1. orthorhombic LiThInO4 (space group Imma): ML-r2SCAN mean κ_lat at 300 K with no phonon–isotope scattering (r2SCAN phonon BTE) 5.7 W m-1 K-1
2. triclinic Ca23HfW7PoO48 (space group P-1): ML-r2SCAN m_e* 2.60 m₀